crystal	symmetry	theory	result
Hf3Co2Ir	P4/mmm, No. 123	ML-DFT-r2SCAN	bulk modulus under hydrostatic loading 176 GPa
LaCrCoSi2	P4/nmm, No. 129	ML-DFT-r2SCAN	resistivity–mean free path product along the best axis 25 ×10⁻¹⁶ Ω m²
LaMgCu2Si2	P-3m1	ML-DFT-r2SCAN	ε″ (interband, 2 eV) 15
Mn5VFe2Co4O17	Cc, No. 9	ML-r2SCAN+U shifted to the HSE06 gap	direct absorption onset at α = 10 μm⁻¹ 2.4 eV
CaPd2Ga5	Immm, No. 71	ML-DFT-r2SCAN	largest intraband plasma frequency 5.8 eV
MgScBe9Ru7	F-43m, No. 216	ML-DFT-r2SCAN	magnetic transition temperature from mean-field theory (MFT) 214 K
Ti4CoAu	P4/mmm, No. 123	ML-DFT-r2SCAN	resistivity–mean free path product (ρλ) 17 ×10⁻¹⁶ Ω m²
Ta6CuIn2	P63/m, No. 176	ML-DFT-r2SCAN	v_l 4.4 km s⁻¹